| Crystal | Space group | Theory | Remark | Result |
|---|---|---|---|---|
| K(110) on Ta3N5(110) (pseudobrookite structure) | - | ML-r2SCAN+rVV10 | this method failed a lab check | adhesion work (no more than twice the surface energy of the metal) 0.274 J m-2 |
| K2V(PO4)2 | C2/m | ML-r2SCAN+U | - | energy gain of the FM state over the most stable alternative spin configuration -1 meV per magnetic atom |